Machine-learning estimates, not calculations

lithium telluride (110) (Fm-3m) on silver indium sulfide (101) (I-42d); surrogate r2SCAN+rVV10; work per unit area to separate the interface into two free surfaces: 0.82 J m⁻²
P63/mmc Ti3AlC2(0001) on C2/m Zn2V2O7(110); surrogate r2SCAN+rVV10 (remark: this method failed a lab check: work of separation); work per unit area to separate the interface into two free surfaces: 4.29 J m⁻²
YZn(100) (Pm-3m) on magnesium metavanadate (001) (C2/m); surrogate r2SCAN+rVV10 (remark: this method failed a lab check: work of separation); work per unit area to separate the interface into two free surfaces: 3.42 J m⁻²
calcium(001) on an indium oxide (11−20) (corundum type) substrate; surrogate r2SCAN+rVV10 (remark: this method failed a lab check: a work of adhesion's change between two substrates); reversible work per unit area to separate the interface into two free surfaces: 2.91 J m⁻²
Cu<sub>3</sub>Sn(021) (Pmmn) on ruthenium(10-10) (P6<sub>3</sub>/mmc); surrogate r2SCAN+rVV10; work per unit area to separate the interface into two free surfaces: 4.21 J m⁻²
Fm-3m TaN(100) on F-43m ZrCoBi(100); surrogate r2SCAN+rVV10 (remark: this method failed a lab check: work of separation); work per unit area to separate the interface into two free surfaces: 2.3 J m⁻²
PrCd(110) (Pm-3m) on Nb<sub>4</sub>O<sub>5</sub>(100) (P4<sub>2</sub>/nmc); surrogate r2SCAN+rVV10; work per unit area to separate the interface into two free surfaces: 2.65 J m⁻²
chromium antimonide (0001) (P6<sub>3</sub>/mmc) on niobium monoboride (111) (Cmcm); surrogate r2SCAN+rVV10; work per unit area to separate the interface into two free surfaces: 3.12 J m⁻²
titanium(0001) (P6<sub>3</sub>/mmc) on hafnium ditelluride (0001) (P-3m1); surrogate r2SCAN+rVV10; work per unit area to separate the interface into two free surfaces: 1.74 J m⁻²
triiron silicide (111) (Fm-3m) on titanium silicon carbide (0001) (P6<sub>3</sub>/mmc); surrogate r2SCAN+rVV10; work per unit area to separate the interface into two free surfaces: 4.93 J m⁻²
chromium dioxide (110) (P4<sub>2</sub>/mnm) on lead(111) (Fm-3m); surrogate r2SCAN+rVV10; work per unit area to separate the interface into two free surfaces: 1.11 J m⁻²
Fm-3m TiN(100) on I4/mmm Ca2ZnN2(001); surrogate r2SCAN+rVV10 (remark: this method failed a lab check: work of separation); work per unit area to separate the interface into two free surfaces: 0.79 J m⁻²
R-3m NaLuS2(10-14) on Fd-3m MgAl2O4(100); surrogate r2SCAN+rVV10; work per unit area to separate the interface into two free surfaces: 1.52 J m⁻²
P213 RhSi(110) on Fm-3m TaN(100); surrogate r2SCAN+rVV10; work per unit area to separate the interface into two free surfaces: 2.37 J m⁻²
aluminum(100) (Fm-3m) on TiRe(100) (Pm-3m); surrogate r2SCAN+rVV10; work per unit area to separate the interface into two free surfaces: 5.12 J m⁻²
nickel(111) on a rock salt-structured titanium carbide (001) substrate; surrogate r2SCAN+rVV10 (remark: this method has passed no lab check, and failed one on pairs that react); reversible work per unit area to separate the interface into two free surfaces: 3.42 J m⁻²